- monoclinic Li2H3RbN10O3 (P2_1/c, monoclinic): ML-r²SCAN+SOC valence spin splitting 0.0 meV